At the ML-r2SCAN level, Rb2Ba2C3O9 in I213, No. 199 shows an electron polaron mass of 2.66 m_0.
At the ML-r2SCAN level, Sc5Ni4Pt in P4/mmm, No. 123 shows an imaginary dielectric function ε2 (interband only) at 3 eV of 9.8.
According to ML-r2SCAN, SrTi5O11 in P21/c, No. 14 has a Fröhlich electron-phonon coupling parameter for holes of 4.9.
According to ML-r2SCAN, La12Mg18In3Ga2Pd5 in P4/mmm, No. 123 has a SOC-corrected cohesive energy of 3.18 eV/atom.
According to ML-r2SCAN+rVV10, Cu2MgSnTe4 in I-42m, No. 121 (300 K) has a heat-capacity-weighted mean anharmonic linewidth relative to frequency (%) of 1.54.
According to ML-r2SCAN, Ag3AsO4 in Pmn21, No. 31 has a maximum thickness-mode electromechanical coupling coefficient k_t² of 5.27 %.
At the ML-r2SCAN level, Hf7ScSi16 in Fddd, No. 70 shows an imaginary dielectric function ε2 (interband only) at 5 eV of 14.5.
At the ML-r2SCAN level, V_Mn[0] in MnRh4Zn5 in C2/m, No. 12 (at the Mn-rich extreme) shows a ΔM_net of 4.45 μB.
According to ML-r2SCAN+rVV10 shifted to the HSE06 gap, NaBa2Br5 in P21/c, No. 14 has a Δn (long-wavelength limit) of 0.0116.
According to ML-r2SCAN, Mn5Ir in P4/mmm, No. 123 has a smallest principal plasma frequency of 2.80 eV.
According to ML-r2SCAN+rVV10, MgNi5As4 in Pmmn, No. 59 has a Young's modulus of 110 GPa.
According to ML-r2SCAN, LaFe2SnAs in P4/nmm, No. 129 has an imaginary dielectric function ε2 (interband only) at 3 eV of 12.2.